Estimated by a model fitted to DFT

surrogate r2SCAN run on bixbyite Y2O3, S in interstitial configuration with charge 0 finished: migration barrier = 1.37 eV
ML-predicted HSE06 run on hexagonal La2O3, I substituting O and migrating via a O vacancy, q = +1 finished: migration barrier = 3.02 eV
surrogate r2SCAN run on Al2O3 [C2/m], interstitial fluorine diffusion, θ-phase, charge +1 finished: hopping barrier for long-range diffusion = 1.29 eV
ML-predicted r2SCAN run on rock-salt TiC, Ti-site Y with an adjacent Ti vacancy finished: kinetic barrier to long-range diffusion = 5.21 eV
surrogate r2SCAN run on CaF2 [Fm-3m], Zr migration by the interstitial mechanism, fluorite-type, charge +2 finished: hopping barrier for long-range diffusion = 2.24 eV
ML-r2SCAN run on TiO2 [P42/mnm], Sb migration by the interstitial mechanism, rutile, charge +3 finished: hopping barrier for long-range diffusion = 1.46 eV
ML-r2SCAN run on quartz-type GeO2, B_int [-1] finished: energy barrier for diffusion (excluding formation) = 2.12 eV
ML-predicted r2SCAN run on HfO2 [Pca21], As migration by the vacancy mechanism, polar orthorhombic, on O's site, paired with a vacancy of O, charge -1 finished: rate-limiting migration barrier = 3 eV
estimated r2SCAN run on MgO [Fm-3m], migration of interstitial Pd, rock-salt, charge +1 finished: activation energy for migration = 0.5 eV
ML-estimated HSE06 run on Ge [Fd-3m], interstitial Ru atom, q = +4, diamond-cubic finished: migration barrier = 1.36 eV
estimated r2SCAN run on LiTaO3, In interstitial in charge state +3, rhombohedral finished: long-range migration barrier = 2.47 eV
ML-estimated r2SCAN run on BN [F-43m], Br migration by the interstitial mechanism, zinc-blende, charge +1 finished: kinetic barrier to long-range diffusion = 2.75 eV
estimated HSE06 run on YOF [R-3m], W on interstitial sites in the +6 charge state, rhombohedral finished: migration energy = 2.44 eV
ML-HSE06 run on CdTe [F-43m], Ru interstitial, q = 0, zinc-blende finished: rate-limiting migration barrier = 0.81 eV
surrogate HSE06 run on zircon, ZrSiO4, interstitial S atoms with charge +2 finished: kinetic barrier to long-range diffusion = 1.44 eV
surrogate r2SCAN run on 4H-SiC, Mn atom at an interstitial site [+3] finished: migration barrier = 2.88 eV